Estimated by a model fitted to DFT

With ML-predicted r2SCAN+rVV10, we obtain for Fd-3m ZrW2(110) on Ibam Ba2ZnBi2(011) (remark: this method failed a lab check: work of separation) a W_sep of 2.05 J/m².
With ML-predicted r2SCAN+rVV10, we obtain for Pm-3m Ti3AlC(100) on I4/mmm Na4OI2(001) (remark: this method failed a lab check: work of separation) a W_sep of 0.42 J/m².
With ML-predicted r2SCAN+rVV10, we obtain for a tetragonal MoO₂ (100)/tetragonal BiOBr (001) stack (remark: this method failed a lab check: work of separation) a W_sep of 0.16 J/m².
With ML-predicted r2SCAN+rVV10, we obtain for a cubic CsPbF₃ (100)/α-AlAsO₄ (10-12) stack a W_sep of 1.2 J/m².
With ML-predicted r2SCAN+rVV10, we obtain for P6/mmm YSi2(11-20) on Fm-3m SrF2(111) (remark: this method failed a lab check: work of separation) a W_sep of 0.81 J/m².
Calculations on an orthorhombic FeP₂ (001)/ilmenite-type CaSnO₃ (0001) stack with ML-predicted r2SCAN+rVV10 yield a W_sep of 1.13 J/m².
With ML-predicted r2SCAN+rVV10, we obtain for a tetragonal Zr₅Te₄ (110)/hexagonal Si₃N₄ (10-10) stack (remark: this method failed a lab check: work of separation) a W_sep of 1.86 J/m².
With ML-predicted r2SCAN+rVV10, we obtain for Pd(111) on InTaO4(−111) (wolframite structure) (remark: this method failed a lab check: a work of adhesion's change between two substrates) a W_sep of 1.26 J/m².
Calculations on Pnma YCuS2(100) on Pmn21 Cu2HgSiS4(010) with ML-predicted r2SCAN+rVV10 yield a W_sep of 0.71 J/m².
Calculations on P63/mmc CuScO2(11-20) on P4/nmm NdOCl(001) with ML-predicted r2SCAN+rVV10 yield a W_sep of 0.55 J/m².
With ML-predicted r2SCAN+rVV10, we obtain for Pm-3m TmTl(111) on P-31m Ta2N(0001) a W_sep of 3.27 J/m².
Calculations on a cubic TiC (100)/hexagonal Re (0001) stack with ML-predicted r2SCAN+rVV10 yield a W_sep of 4.16 J/m².
With ML-predicted r2SCAN+rVV10, we obtain for a cubic PtSn₂ (110)/orthorhombic CoB (210) stack a W_sep of 2.2 J/m².
With ML-predicted r2SCAN+rVV10, we obtain for an orthorhombic AlTaO₄ (010)/rhombohedral CaCN₂ (11-20) stack a W_sep of 0.86 J/m².
With ML-predicted r2SCAN+rVV10, we obtain for a cubic RhSi (110)/TaN (10-10) (P-62m) stack a W_sep of 3.27 J/m².
With ML-predicted r2SCAN+rVV10, we obtain for a cubic PbSe (111)/cubic GaSb (111)A stack a W_sep of 0.7 J/m².